Estimated by a model fitted to DFT

We ran estimated r2SCAN+rVV10 on rutile RuO$_2$(100)/orthorhombic CaSO$_4$(100) (remark: this method failed a lab check: work of separation) and found that its ideal work of separation is 0.38 J/m².

We ran estimated r2SCAN+rVV10 on Fd-3m ZnGa2O4(100) on F-43m InAs(110) and found that its ideal work of separation is 1.11 J/m².

When P63/m Nb3Se4(11-20) on Pnma Co2Si(100) is calculated with estimated r2SCAN+rVV10, the ideal work of separation is 2.29 J/m².

When cubic LuMg(110)/hexagonal ScB$_2$(11$\bar{2}$0) is calculated with estimated r2SCAN+rVV10, the ideal work of separation is 3.99 J/m².

When tetragonal Ti$_2$N(111)/monoclinic TaAs$_2$(20$\bar{1}$) is calculated with estimated r2SCAN+rVV10, the ideal work of separation is 3.57 J/m².

When α-Pt$_2$Si(101)/rock-salt KI(110) is calculated with estimated r2SCAN+rVV10 (remark: this method failed a lab check: work of separation), the ideal work of separation is 0.63 J/m².

We ran estimated r2SCAN+rVV10 on cubic Ir(111)/tetragonal CuInSe$_2$(101) (remark: this method failed a lab check: work of separation) and found that its ideal work of separation is 1.85 J/m².

When cubic C(100)/cubic RbI(100) is calculated with estimated r2SCAN+rVV10, the ideal work of separation is 0.34 J/m².

When cubic ThN(111)/cubic CdTe(111)B is calculated with estimated r2SCAN+rVV10 (remark: this method failed a lab check: work of separation), the ideal work of separation is 1.76 J/m².

When α2-Ti$_3$Al(0001)/hexagonal MoS$_2$(0001) is calculated with estimated r2SCAN+rVV10 (remark: this method failed a lab check: work of separation), the ideal work of separation is 1.73 J/m².

When hexagonal TiSe(10$\bar{1}$0)/body-centered tetragonal In(110) is calculated with estimated r2SCAN+rVV10, the ideal work of separation is 0.84 J/m².

We ran estimated r2SCAN+rVV10 on trigonal Sb$_2$Te(0001)/trigonal MgBe$_2$N$_2$(0001) (remark: this method failed a lab check: work of separation) and found that its ideal work of separation is 0.3 J/m².